Output of a DFT surrogate for materials that may not exist (not simulated directly)

With ML-r2SCAN, we obtain for a dilute Ti impurity in Zr in #194 a heat of solution from its element of 0.26 eV. Calculations on a dilute Cu impurity in Bi in #225 with ML-r2SCAN yield a heat of solution from its element of 1.06 eV.